Surrogate-model predictions (not first-principles results).

Q: What does ML-r2SCAN+rVV10 with HSE06 band edges give for monolayer PtS2 on WSi2(110) (remark: this method failed a lab check)?
A: The Schottky barrier to the conduction band is 1.09 eV.

Task: estimate the ML-r2SCAN+rVV10 with HSE06 band edges result for 1L antimonene/V(100) (remark: this method failed a lab check).
Answer: Schottky barrier to the conduction band 1.19 eV

Q: What does ML-r2SCAN+rVV10 with HSE06 band edges give for 1L WSe2/AuAl2(111) (remark: this method failed a lab check)?
A: The Schottky barrier to the conduction band is 0.73 eV.

Q: What does ML-r2SCAN+rVV10 with HSE06 band edges give for 1L MoSSe (Se side down)/RhTe2 (remark: this method failed a lab check)?
A: The Schottky barrier to the conduction band is 1.19 eV.